Rough figures, taken from calculations and perturbed at random

Crystal  Space group  Case  Method  Remark  (3+/4+) transition level below the conduction band [eV]
4H-silicon carbide  #186  Cl substitutional on C next to a P substitutional on Si  approximate HSE06  Cl_C–P_Si(+4) may not be converged  2.74